TaRu in contact with In$_{2}$AsP(001) by ML-r2SCAN meta-GGA → interface energy 0.36 J/m²
PdSi in contact with CdSe(000-1) by ML-r2SCAN meta-GGA → interface energy 0.74 J/m²
Nb in contact with Ga$_{2}$AsSb(001) by ML-r2SCAN meta-GGA → interface energy 0.20 J/m²
CaAu5 on ZnS(110) by ML-r2SCAN meta-GGA → interface energy -0.01 J/m²
TiGa$_{3}$ in contact with CdTe(110) by ML-r2SCAN meta-GGA → interface energy 1.07 J/m²
Rh2Si on AlGaN2(000-1) by ML-r2SCAN meta-GGA → interface energy 2.15 J/m²
ErSi in contact with β-Ga$_{2}$O$_{3}$(100) by ML-r2SCAN meta-GGA → interface energy -4.16 J/m²
Ag3Sb on CdSe(000-1) by ML-r2SCAN meta-GGA → interface energy 0.36 J/m²
ScGa on Ge(110) by ML-r2SCAN meta-GGA → interface energy -0.38 J/m²
ScCo$_{2}$ in contact with SiGe(001) by ML-r2SCAN meta-GGA → interface energy 0.22 J/m²
TiCr$_{2}$ in contact with InGaAs$_{2}$(110) by ML-r2SCAN meta-GGA → interface energy 0.40 J/m²
Ti$_{2}$Pd$_{3}$ in contact with AlGaN$_{2}$(0001) by ML-r2SCAN meta-GGA → interface energy 0.61 J/m²
TaN in contact with GaSb(110) by ML-r2SCAN meta-GGA → interface energy -0.19 J/m²
Nb$_{3}$Rh in contact with InP(110) by ML-r2SCAN meta-GGA → interface energy 0.20 J/m²
Sc$_{5}$Sn$_{3}$ in contact with c-BN(001) by ML-r2SCAN meta-GGA → interface energy 2.26 J/m²
WN in contact with ZnSe(001) by ML-r2SCAN meta-GGA → interface energy -0.66 J/m²
Pt$_{3}$Te$_{4}$ in contact with GaN(0001) by ML-r2SCAN meta-GGA → interface energy 1.41 J/m²
Mo$_{3}$Ge in contact with GaAs(110) by ML-r2SCAN meta-GGA → interface energy 1.47 J/m²
BaSi$_{6}$ in contact with AlGaSb$_{2}$(001) by ML-r2SCAN meta-GGA → interface energy -0.50 J/m²
V on diamond(111) by ML-r2SCAN meta-GGA → interface energy 2.10 J/m²
Rh2Ge on H-terminated diamond(001) by ML-r2SCAN meta-GGA → interface energy 1.60 J/m²
RuZn$_{3}$ in contact with Ga$_{2}$AsP(001) by ML-r2SCAN meta-GGA → interface energy 0.93 J/m²
Ca$_{2}$In in contact with ZnS(110) by ML-r2SCAN meta-GGA → interface energy -2.12 J/m²
TiNi on Si(111) by ML-r2SCAN meta-GGA → interface energy -0.40 J/m²